Crystal	Space group	Theory	Result
NaSm2IrO6	P21/c	ML-DFT-HSE06	high-frequency dielectric constant ε_∞ 4.9
YPtAl(011) surface	No. 63	ML-r2SCAN+rVV10	workfunction 3.3 eV